Machine-learning estimates, not calculations

1. I41/amd YSi2(103) on P63/mmc RhTe(10-10): ML-estimated r²SCAN+rVV10 interface separation energy 1.43 J/m^2
2. Fm3̄m Au(100)/I4/mmm Pt₂Si(112) junction: ML-estimated r²SCAN+rVV10 interface separation energy 2.6 J/m^2
3. Hf(0001) bonded to LaB₆(111): ML-estimated r²SCAN+rVV10 (remark: this method has passed no lab check, and failed one on pairs that react) work of interfacial separation per unit area 3.06 J/m^2
4. Pnma LaCrO3(001) on F-43m SiC(110): ML-estimated r²SCAN+rVV10 interface separation energy 3.82 J/m^2
5. P6₃/mmc Cd(101̄0)/P4mm BaTiO₃(110) junction: ML-estimated r²SCAN+rVV10 (remark: this method failed a lab check: work of separation) interface separation energy 0.75 J/m^2
6. P63/mmc AuSn(0001) on Fm-3m ThN(100): ML-estimated r²SCAN+rVV10 interface separation energy 2.29 J/m^2
7. Pm-3m YPd3(110) on P4mm PbTiO3(100): ML-estimated r²SCAN+rVV10 (remark: this method failed a lab check: work of separation) interface separation energy 1.99 J/m^2
8. Fd-3m Ti2C(110) on I41md NbAs(001): ML-estimated r²SCAN+rVV10 interface separation energy 3.74 J/m^2
9. Fm3̄m Co₂MnSn(110)/P4/nmm ZrS(001) junction: ML-estimated r²SCAN+rVV10 interface separation energy 1.57 J/m^2
10. P6/mmm YCu5(0001) on R-3m Sb2Te2Se(0001): ML-estimated r²SCAN+rVV10 (remark: this method failed a lab check: work of separation) interface separation energy 1.17 J/m^2
11. P63/mmc Pt2Si3(10-10) on P6/mmm Li3N(11-20): ML-estimated r²SCAN+rVV10 (remark: this method failed a lab check: work of separation) interface separation energy 2.59 J/m^2
12. Cmcm LaRh(010) on P4/mmm SrNb4O6(001): ML-estimated r²SCAN+rVV10 interface separation energy 2.44 J/m^2
13. R3̄m BaGeF₆(112̄0)/Fm3̄m YN(100) junction: ML-estimated r²SCAN+rVV10 interface separation energy 0.77 J/m^2
14. P6/mmm ZrB₂(112̄0)/R3̄c InF₃(011̄2) junction: ML-estimated r²SCAN+rVV10 (remark: this method failed a lab check: work of separation) interface separation energy 1.76 J/m^2
15. P6/mmm YCu₅(0001)/R3̄m LiPb(011̄2) junction: ML-estimated r²SCAN+rVV10 interface separation energy 1.82 J/m^2
16. Fm-3m PbSe(100) on P-4m2 InGaAs2(100) [zincblende (110)]: ML-estimated r²SCAN+rVV10 interface separation energy 0.41 J/m^2
17. I4/mmm CsAuCl3(112) on Fd-3m La2Hf2O7(110): ML-estimated r²SCAN+rVV10 interface separation energy 0.36 J/m^2
18. R3̄m PdCoO₂(0001)/P6₃mc CdSe(112̄0) junction: ML-estimated r²SCAN+rVV10 (remark: this method failed a lab check: work of separation) interface separation energy 2.13 J/m^2
19. P6₃/mmc Lu(0001)/R3m InSe(0001) junction: ML-estimated r²SCAN+rVV10 (remark: this method failed a lab check: work of separation) interface separation energy 2.06 J/m^2
20. Im3̄m Mo(110)/Cmcm HfSi₂(001) junction: ML-estimated r²SCAN+rVV10 interface separation energy 4.07 J/m^2
21. Pnma FeB(210)/Fm3̄m ThN(100) junction: ML-estimated r²SCAN+rVV10 interface separation energy 2.45 J/m^2
22. Fdd2 Ag₂O₃(010)/I4/mmm Ca₂ZnN₂(001) junction: ML-estimated r²SCAN+rVV10 interface separation energy 4.15 J/m^2
23. Pm3̄m TiRe(100)/I4/mcm TiSb₂(101) junction: ML-estimated r²SCAN+rVV10 interface separation energy 3.91 J/m^2
24. Im3̄m Nb(111)/Pm3̄m SrHg(111) junction: ML-estimated r²SCAN+rVV10 interface separation energy 2.11 J/m^2